Machine-learning estimates for known or invented materials (not first-principles results).

formula	symmetry	method	result
monoclinic NiNb₄C₂S₄	P2/m, #10	ML-DFT-r2SCAN	interband ε_2 at 5 eV 10
CaSb2PdO6	R3	ML-DFT-r2SCAN	stabilisation energy of the electron polaron 161 meV